Estimates for ideal, clean interfaces

hexagonal LaZn₅(0001) grown on orthorhombic Si₂N₂O(100) by estimated r²SCAN+rVV10 (remark: this method failed a lab check: work of separation) → interfacial work of separation 2.74 J/m2
hexagonal NiAs(101̄0) grown on cubic Laves phase PrMg₂(110) by estimated r²SCAN+rVV10 → interfacial work of separation 2.72 J/m2